ML estimates for real and hypothetical materials:

Q: What does ML-r2SCAN0 give for triclinic VWO₄ (P1̄)?
A: The electronic dielectric constant is 6.11.

Task: estimate the ML-DFT-HSE06 result for monoclinic K₂Na₈NbBP₆ (P2₁/c).
Answer: electronic dielectric constant 5.30

Task: estimate the ML-r2SCANh result for CaMo2(SeO3)4 (P-1).
Answer: electronic dielectric constant 3.79

Task: estimate the ML-r2SCAN0 result for rhombohedral Bi₂CdSe₂S₂ (R3̄m).
Answer: electronic dielectric constant 10.4

Task: estimate the ML-DFT-HSE06 result for monoclinic Ni₂GeF₈ (C2/m).
Answer: electronic dielectric constant 2.30

Task: estimate the ML-DFT-r2SCAN result for monoclinic C₂H₆N₄O (P2₁/c).
Answer: high-frequency dielectric constant ε∞ (r2SCAN) 2.55

Task: estimate the ML-r2SCAN and r2SCAN+rVV10 result for orthorhombic CsYZnSe₃ (Cmcm).
Answer: electronic dielectric constant 5.02

Task: estimate the ML-DFT-r2SCAN result for trigonal Ba₆SnO₈ (P3c1).
Answer: electronic dielectric constant 3.68

Q: What does ML-DFT-HSE06 give for tetragonal Ba₅Fe₈Zn₄O₂₁ (I4/m)?
A: The electronic dielectric constant is 4.37.

Q: What does ML-HSE06, on the structure from r2SCAN+rVV10 give for monoclinic KAg₃Te₂ (C2/m)?
A: The optical dielectric constant ε∞ calculated with HSE06 is 7.67.

Task: estimate the ML-r2SCAN+U and HSE06 result for AgFe(SeO4)2 (C2/m).
Answer: electronic dielectric constant 3.47

Task: estimate the ML-DFT-HSE06 result for monoclinic Lu₂SnS₄ (C2).
Answer: electronic dielectric constant 7.46